Surrogate-model predictions for materials that may not exist (not simulated directly).

| compound | space group | functional | average sound velocity [km/s] |
|---|---|---|---|
| Rh$_2$Ta$_3$Zn | P4/mmm | ML-r2SCAN meta-GGA | 2.7 |